Estimated by a model fitted to DFT

formula	functional	remark	work of separation [J/m²]
Ti2InN(10-10) (P63/mmc) on a PdCoO2(01-12) (R-3m) substrate	ML-r2SCAN+rVV10	-	2.2
TaN(100) (Fm-3m) on a Ca(110) (Fm-3m) substrate	ML-r2SCAN+rVV10	-	1.5
NbTe4(100) (P4/mcc) on an Ag2O(110) (Pn-3m) substrate	ML-r2SCAN+rVV10	this method failed a lab check: work of separation	1
NdSe(100) (Fm-3m) on a Ca4As2O(101) (I4/mmm) substrate	ML-r2SCAN+rVV10	this method failed a lab check: work of separation	0.9
TiSi2(001) (Fddd) on a BaMgF4(010) (Cmc21) substrate	ML-r2SCAN+rVV10	this method failed a lab check: work of separation	0.8
Fm-3m Al(100) on Pnma SrNbO3(101)	ML-r2SCAN+rVV10	-	1.9
AcH2(110) (Fm-3m) on a Ta2GaC(0001) (P63/mmc) substrate	ML-r2SCAN+rVV10	-	1.7
LaCuO3(01-12) (R-3c) on a Cu3VSe4(100) (P-43m) substrate	ML-r2SCAN+rVV10	this method failed a lab check: work of separation	1.2